formula & symmetry & case & theory & remark & result \\
\hline
Hf$_{2}$Re$_{5}$WY & C222$_{1}$ & - & ML-r²SCAN & - & Drude plasma frequency 3.10 eV \\
Si$_{0.81}$Nb$_{0.19}$O$_{2.1}$ glass & - & - & ML-r²SCAN+rVV10 & a learned potential made the glass & mass per unit volume 2.59 g/cm³ \\
Ba6Sr15As10S18 & Pbcm & - & ML-r²SCAN & - & isotopically pure average lattice thermal conductivity at 300 K (r2SCAN, BTE) 1.58 W/mK \\
Ge$_{0.09}$Te$_{0.25}$Se$_{0.66}$ glass & - & - & ML-r²SCAN & a learned potential made the glass & static dielectric constant 14.6 \\
C$_{24}$H$_{20}$Cd$_{2}$At$_{2}$N$_{12}$O$_{2}$ & P-1 & - & ML-r²SCAN+rVV10 & - & predicted energy gap 1.47 eV \\
LaSF(101) with a Lu$_{2}$O$_{3}$(100) overlayer, fit 2 & - & - & ML-r²SCAN+rVV10 & this method failed a lab check & interfacial work of separation 1.53 J m⁻² \\
LiTa3N4 & Pmma & (012) surface & ML-BEEF-vdW, on RPBE's structures & - & CO adsorption energy (BEEF-vdW) -1.81 eV \\
Br$_{8}$Ca$_{2}$PbSr (001) surface & P2/m & - & ML-r²SCAN+rVV10 & - & surface energy σ 0.20 J m⁻² \\
CGdRu$_{2}$Si (010) surface & Cmcm & - & an ML model of the study of adsorption in HSE06+D4 (starting from r²SCAN's structures) & - & HSE06-D4 adsorption energy of H$_{2}$O -1.04 eV \\
In$_{0.125}$Al$_{0.875}$As$_{0.375}$Sb$_{0.625}$/Hg$_{0.375}$Cd$_{0.625}$S$_{0.25}$Te$_{0.75}$, (001) orientation, at the in-plane lattice constant of MgSe$_{0.375}$Te$_{0.625}$ & - & - & ML-HSE06 + SOC & this method failed a lab check & conduction band discontinuity ΔE$_{c}$ (positive if higher in the second layer) -0.93 eV \\
GeRhTa & F-43m & - & ML-r²SCAN & - & effective mass (holes) 0.73 mₑ \\
Ni$_{2}$O$_{11}$Sb$_{3}$Sm & P2$_{1}$ & - & ML-HSE & 4f levels left out & predicted energy gap 3.09 eV \\
Ge/GaAs$_{0.25}$P$_{0.625}$Sb$_{0.125}$, (001) orientation, at the in-plane lattice constant of Si$_{0.75}$Ge$_{0.25}$ & - & - & ML-HSE06 + SOC & this method failed a lab check & conduction band discontinuity ΔE$_{c}$ (positive if higher in the second layer) 0.11 eV \\
Ca$_{4}$S$_{3}$Te & Ama2 & - & ML-r²SCAN+rVV10 & - & K$_{0}$ 50.2 GPa \\
In & I4/mmm & dilute Sb solute & ML-r²SCAN & - & solution energy relative to the elemental solute 0.38 eV \\
BaTiO$_{3}$/LaScO$_{3}$, (001) orientation, at the in-plane lattice constant of KTaO$_{3}$ & - & - & an ML model of a dielectric-dependent hybrid + SOC & this method failed a lab check & conduction band discontinuity ΔE$_{c}$ (positive if higher in the second layer) 2.82 eV \\